# Approximate values from a learned model (not simulated directly)

[ML-r2SCAN+rVV10] H₁₄Np₉O₄S (space group #2): cell volume per atom = 13 Å³/atom